Rough figures, taken from calculations and perturbed at random.

The value we adopt for the approximate DFT-HSE06 ΔE_seg (Si0.5Ge0.5 bulk → interface) of interstitial Cu at the Si0.5Ge0.5/Ge(001) interface (sheet concentration of 1.55×10¹⁴ atoms/cm²) (remark: another sort of site lies lower; the alloy is an ordered stand-in) is about 0.00 eV.
With the approximate r2SCAN+rVV10 functional, the separation work for Pm-3m LaPd3(100) on Fm-3m ZrN(100) works out to about 2.25 J m-2.
[approximate HSE06 + spin-orbit coupling] The CBM of Al0.5625Ga0.4375N relative to Al0.6875Ga0.3125N for Al0.6875Ga0.3125N/Al0.5625Ga0.4375N on AlN(0001) is -0.31 eV.
The approximate DFT-r2SCAN functional places the interfacial segregation energy (Si bulk reference) for Cu in an interfacial interstitial site of the Ge-on-Si(110) heterostructure (sheet concentration of 1.59×10¹⁴ atoms/cm²) (remark: another sort of site lies lower) at about 0.02 eV.
For the lithium interstitial next to aluminum on the gallium site in beta-Ga2O3, we find the approximate DFT-HSE06 pair binding energy (positive means attraction) for neutral pair from neutral constituents to be about 0.2 eV.
The approximate DFT-HSE06 number for the pair binding energy (positive means attraction) for neutral pair from neutral constituents of P on Ge's site next to a vacancy of Ge in zinc-blende SiGe (F-43m, an ordered alloy) (remark: P_Ge–v_Ge(0) can rearrange into a lower defect; P_Ge–v_Ge can rearrange into a lower defect; v_Ge(0) can rearrange into a lower defect) is about 1.05 eV.
The predicted E_seg,min for Sr dissolved in Ag at 800 K, using approximate DFT-r2SCAN, is -1.11 eV.
For a system consisting of the interface of InAs0.125P0.4375Sb0.4375 with InP0.625Sb0.375 on GaSb(001), the approximate HSE06 + spin-orbit coupling VBM of InAs0.125P0.4375Sb0.4375 relative to InP0.625Sb0.375 is about 0.1 eV.
If approximate PBE0 is used for yttrium on the hafnium site next to lanthanum on the hafnium site in monoclinic HfZrO4 (No. 7, chemically ordered alloy) (remark: the host may rearrange around La_Hf–Y_Hf(+2); the host may rearrange around La_Hf–Y_Hf(+1)), the resulting (1+/2+) thermodynamic transition level above the valence band edge is about 0.5 eV.
Note on Pnma TiSi(110) on Pnma YCrO3(100) (remark: this method failed a lab check: a barrier's change between two metals on one substrate): electron Schottky barrier with approximate r2SCAN+rVV10 with HSE06 band edges is about 2.0 eV.
We report the approximate DFT-r2SCAN metastable (1+/2+) thermodynamic transition level above the valence band edge for the hydrogen interstitial next to tantalum on the zirconium site in monoclinic ZrO2 (No. 14) as 4.32 eV.
For As_P at the In0.5Al0.5P/In0.5Ga0.5P(001) interface (sheet concentration of 1.55×10¹⁴ atoms/cm²), we find the approximate DFT-HSE06 ΔE_seg (In0.5Ga0.5P bulk → interface) to be about -0.03 eV.
The approximate DFT-r2SCAN functional places the lowest energy found at a separation of 4.01 Å relative to the nearest-neighbor pair (charge state +1) for tin on a lattice site next to phosphorus on a lattice site in Ge at 0.10 eV.
Applied to Co2Al9 (001) [P21/c] grown on Pd3Sn (100) [Pm-3m], approximate r2SCAN+rVV10 gives the separation work as 5.19 J m-2.
System: migration of the arsenic interstitial in wurtzite BeO (charge state -1); functional: approximate DFT-r2SCAN; migration barrier in all three dimensions: 0.8 eV.
